Estimated by a model fitted to DFT

rutile GeO2, Nb on Ge's site next to interstitial Na / surrogate HSE06 / energy lowering upon pairing, Nb_Ge(+1) + Na_i(+1) → Nb_Ge–Na_i(+2) -0.25 eV